{"compound": "Y3Cu9Al2", "space_group": "No. 139", "method": "ML-r²SCAN+rVV10", "compression modulus [GPa]": 109}
{"compound": "a-Ta0.57La0.31Zr0.12O2.13", "method": "ML-r²SCAN+rVV10", "remark": "a learned potential made the glass", "formation energy per atom [eV per atom]": -3.4}
{"compound": "CaPd5B2", "space_group": "Immm", "method": "ML-DFT-r2SCAN", "rigidity modulus [GPa]": 55}
{"compound": "In3GaH16C12O13", "space_group": "No. 146", "method": "ML-r²SCAN+rVV10", "electron effective mass [m₀]": 2.5}